orthorhombic SnCdSrSe₄ (Cmc2₁), temperature: 300 K by ML-r2SCAN+rVV10 → frequency below which heat is carried (50%) 27.7 cm-1
hexagonal Cs₂Te₂ (P6₃/mmc), temperature: 300 K by ML-r2SCAN+rVV10 → frequency below which heat is carried (50%) 21.3 cm-1